{"compound": "trigonal AlSiTe3", "space_group": "No. 162", "system": "(0001)-oriented surface", "method": "ML-r²SCAN+D4", "surface formation energy [J/m²]": 0.1}
{"compound": "orthorhombic B2Sb2S9", "space_group": "No. 48", "method": "ML-DFT-HSE06", "estimated bandgap energy [eV]": 2.4}